Surrogate-model predictions

## CdTe, mobile interstitial C in charge state +2, zinc-blende
estimated r2SCAN results
hopping barrier for long-range diffusion: 0.76 eV